# Surrogate-model predictions for possibly hypothetical materials (not simulated directly)

With ML-r²SCAN+rVV10, we obtain for Sc2Ag2Te3Se (Cm) (at 300 K) a κph with boundary scattering for 100 nm grains of 0.63 W/m·K.